film of monoclinic TiS₃(001) on tetragonal AgGaS₂(110) by ML-r²SCAN+rVV10 (remark: this method failed a lab check) → work of separation (WoS) 0.26 J/m²
film of layered antiperovskite Na₄OI₂(001) on tetragonal SmSF(001) by ML-r²SCAN+rVV10 (remark: this method failed a lab check) → work of separation (WoS) 0.35 J/m²
film of cubic AuZn(110) on cubic Cu₃Au(100), lattice match 3 by ML-r²SCAN+rVV10 (remark: this method failed a lab check) → work of separation (WoS) 3.02 J/m²
film of cubic CaO(100) on tetragonal MgF₂(110) by ML-r²SCAN+rVV10 (remark: this method failed a lab check) → work of separation (WoS) 0.52 J/m²